Estimated by a model fitted to DFT

1. ordered zinc-blende In0.5Ga0.5As, migration of the B interstitial, charge state -1: ML-r²SCAN migration barrier 0.99 eV
2. wurtzite AlN (P63mc), Zn on Al's site next to interstitial Fe: ML-estimated HSE binding energy (positive if they attract) (between neutral defects) 3.5 eV
3. c-BAs, Mn-Cl pair (Mn_{B}–Cl_{i}): estimated HSE binding energy (positive if they attract) (between neutral defects) 0.65 eV
4. diamond-cubic Ge, F-Si pair (F_{Ge}–Si_{Ge}): ML-estimated HSE (remark: shallow levels aren't counted) transition level below conduction band (0/-1) 0.2 eV
5. ordered Hf0.5Zr0.5O2 (Pc), In-S pair (In_{Hf}–S_{O}), modeled as an ordered alloy: ML-predicted HSE binding energy (positive if they attract) (In_Hf(+1) + S_O(+6) → In_Hf–S_O(+7)) 1.8 eV
6. rhombohedral LaAlO3, migration of the Pd interstitial, charge state +4: ML-estimated r²SCAN migration barrier 2.72 eV
7. monoclinic HfO2 (P21/c), Sc on Hf's site next to interstitial Mn: estimated HSE (remark: shallow levels aren't counted) transition level above valence band (+4/+3) 0.94 eV
8. m-ZrO2, As-Ge pair (As_{O}–Ge_{Zr}): estimated HSE binding energy (positive if they attract) (Fermi level at mid-gap) 1.47 eV